Q: What does ML-r2SCAN give for a-P21As25Te32Se22 (remark: a learned potential made the glass)?
A: The dielectric constant κ (static) is 19.

Task: estimate the ML-r2SCAN result for amorphous 46Ga2O3-43.8SiO2-10.2SrO (mol%) (remark: a learned potential made the glass).
Answer: dielectric constant κ (static) 9

Task: estimate the ML-r2SCAN result for a-Al0.83Si0.13B0.04O0.718N0.564 (remark: a learned potential made the glass).
Answer: dielectric constant κ (static) 9

Q: What does ML-r2SCAN give for a-Mg0.47Ca0.42Al0.11O0.261N0.529 (remark: a learned potential made the glass)?
A: The dielectric constant κ (static) is 14.

Q: What does ML-r2SCAN give for amorphous 49.2PbO-26.2GeO2-19.9TeO2-4.7Bi2O3 (mol%) (remark: a learned potential made the glass)?
A: The dielectric constant κ (static) is 18.

Q: What does ML-r2SCAN give for amorphous Si65Y28Mg7 oxynitride with 30% N (remark: a learned potential made the glass)?
A: The dielectric constant κ (static) is 10.

Task: estimate the ML-r2SCAN result for amorphous Y63Zr24Ta13 oxide (remark: a learned potential made the glass).
Answer: dielectric constant κ (static) 21

Q: What does ML-r2SCAN give for amorphous 73Al2O3-27La2O3 (mol%) (remark: a learned potential made the glass)?
A: The dielectric constant κ (static) is 13.

Q: What does ML-r2SCAN give for a-H48Si28Ti24 (ρ = 1.779 g/cm³) (remark: a learned potential made the glass)?
A: The dielectric constant κ (static) is 14.

Q: What does ML-r2SCAN give for a-Si0.76Sr0.24O0.704N0.704 (remark: a learned potential made the glass)?
A: The dielectric constant κ (static) is 9.

Task: estimate the ML-r2SCAN result for a-Si55B7C38 (ρ = 2.400 g/cm³) (remark: a learned potential made the glass).
Answer: dielectric constant κ (static) 15

Q: What does ML-r2SCAN give for amorphous 63.9SnO2-15.6In2O3-13.6Al2O3-6.8Ga2O3 (mol%) (remark: a learned potential made the glass)?
A: The dielectric constant κ (static) is 14.